{"compound": "RbHoP4O12", "space_group": "R-3", "system": "calculated at 300 K", "method": "ML-r2SCAN", "wavenumber below which vibrational modes carry 50% of the heat current [1/cm]": 45.3}
{"compound": "Zr2Ni (110)/RuO2 (110), fit 2", "method": "ML-r2SCAN+rVV10", "work function difference (film minus the substrate) [eV]": -2.12}